The numbers that follow are not calculations or measurements: all are machine-learned estimates of what the specified method would give. Some random noise has been added.

Applied to Se substituting for O and a single N atom replacing O on neighbouring sites in In2O3, surrogate HSE06 gives the neutral-state binding energy as about 0.95 eV.
Here the pair stabilization energy (energy saved by combining two neutral defects into a neutral complex) for As on the O sublattice paired with one Cd atom in place of a host Hf atom at nearest-neighbour distance in hafnon, HfSiO4 is given by surrogate HSE06 as 3.2 eV.
The binding energy (energy released when two neutral defects form a neutral pair) that surrogate HSE06 assigns to interstitial Pd as a nearest neighbour of one Ag atom in place of a host Zn atom in zinc-blende ZnSe is 2.2 eV.
Question: For Se occupying one P site and interstitial Cl on neighbouring sites in zinc-blende GaP, what is the binding energy (neutral pair relative to its separate neutral parts, positive if bound) in surrogate HSE06? Answer: 1.3 eV.
[surrogate HSE06] The binding energy for one Al atom in an interstitial position as a nearest neighbour of Ni occupying one Ca site in fluorite CaF2 (remark: all defects neutral) is about 3.5 eV.
The entry for Ga2O3 (C2/m) with Pt at a site normally held by Ga sitting right next to the Ta interstitial records the surrogate HSE06 neutral-pair binding energy (positive when the pair is more stable than its separate neutral parts) as 3.4 eV.
